Machine-learning estimates, not calculations

We ran ML-r²SCAN+rVV10 on Pt2Ge (10-10) grown on InTe (100) and found that its W_sep is 1.53 J/m2.

We ran ML-r²SCAN+rVV10 on TiW (100) [bcc (100)] grown on YPt2 (111) and found that its W_sep is 4.2 J/m2.

We ran ML-r²SCAN+rVV10 on HfPdSn (110) grown on Cu2GeS3 (010) and found that its W_sep is 1.95 J/m2.

We ran ML-r²SCAN+rVV10 on TaN (10-10) (P-62m) grown on Ag2SO4 (001) (remark: this method failed a lab check: work of separation) and found that its W_sep is 2.6 J/m2.

We ran ML-r²SCAN+rVV10 on SnSe (100) (Pnma) grown on NaInSe2 (10-11) and found that its W_sep is 0.34 J/m2.

We ran ML-r²SCAN+rVV10 on Im-3m Ir3Ge7(110) on I-42d AgGaTe2(110) (remark: this method failed a lab check: work of separation) and found that its W_sep is 1.31 J/m2.

We ran ML-r²SCAN+rVV10 on P42/mnm CrO2(110) on Cmcm VB(010) and found that its W_sep is 4.05 J/m2.

We ran ML-r²SCAN+rVV10 on Sc2C (0001) grown on Ag (111) and found that its W_sep is 2.65 J/m2.

We ran ML-r²SCAN+rVV10 on TaSi2 (10-11) grown on MgTe (10-10) (remark: this method failed a lab check: work of separation) and found that its W_sep is 0.99 J/m2.

When Pm-3m LaSn3(111) on Cmcm CrB(021) is calculated with ML-r²SCAN+rVV10, the W_sep is 2.79 J/m2.

We ran ML-r²SCAN+rVV10 on F-43m BeTe(110) on R-3m B6O(01-12) and found that its W_sep is 1.23 J/m2.

We ran ML-r²SCAN+rVV10 on CuAlS2 (110) grown on tetragonal ZrO2 (100) and found that its W_sep is 1.74 J/m2.

When P21/c Pd7Se2(10-1) on Fm-3m BaO(100) is calculated with ML-r²SCAN+rVV10 (remark: this method failed a lab check: work of separation), the W_sep is 1.15 J/m2.

We ran ML-r²SCAN+rVV10 on CoPt (101) grown on β-W (111) and found that its W_sep is 4.97 J/m2.

We ran ML-r²SCAN+rVV10 on R-3m RbLuO2(0001) on Fm-3m Li2Te(111) and found that its W_sep is 0.19 J/m2.

We ran ML-r²SCAN+rVV10 on RuO2 (100) grown on rhombohedral LaAlO3 (11-20) (remark: this method failed a lab check: work of separation) and found that its W_sep is 2.57 J/m2.

We ran ML-r²SCAN+rVV10 on TiSi (001) grown on CaO2H2 (0001) (remark: this method failed a lab check: work of separation) and found that its W_sep is 0.8 J/m2.

When B13C2 (01-15) grown on Ag (100) is calculated with ML-r²SCAN+rVV10, the W_sep is 2.05 J/m2.

We ran ML-r²SCAN+rVV10 on HoS (100) grown on Cu2SnTe3 (010) and found that its W_sep is 0.84 J/m2.

When P-3m1 Ti2O(0001) on P-6m2 ZrTe(11-20) is calculated with ML-r²SCAN+rVV10, the W_sep is 2.84 J/m2.

We ran ML-r²SCAN+rVV10 on P63/mmc Cr2AlC(10-10) on Pmmn Cu3Sn(001) and found that its W_sep is 1.84 J/m2.

We ran ML-r²SCAN+rVV10 on Nb2AlC (0001) grown on TiSi2 (010) (Fddd) and found that its W_sep is 4.26 J/m2.

When Cs (100) grown on HfC (100) is calculated with ML-r²SCAN+rVV10, the W_sep is 0.53 J/m2.

We ran ML-r²SCAN+rVV10 on CoGa3 (100) grown on BaO (100) (remark: this method failed a lab check: work of separation) and found that its W_sep is 1.05 J/m2.